According to ML-r²SCAN+rVV10, amorphous germanium-tellurium-sulfur-oxygen (18 at.% Ge, 27 at.% Te, 53 at.% S and 2 at.% O) (remark: a learned potential made the glass) has a modulus of elasticity of 16.0 GPa.

According to ML-r²SCAN, a-(Ga0.87Sc0.13)2O3 (remark: a learned potential made the glass) has a formation energy E_f of -2.40 eV/atom.

At the ML model of the study of adsorption in HSE06 (starting from r²SCAN's structures) level, the (30-31) surface plane of LaMo5 in No. 191 shows an energy of adsorption of OH from the Heyd–Scuseria–Ernzerhof (HSE06) functional of -1.91 eV.

At the ML-r²SCAN level, the Ta(As) alloy at 450 K shows a grain boundary segregation free energy of -1.43 eV.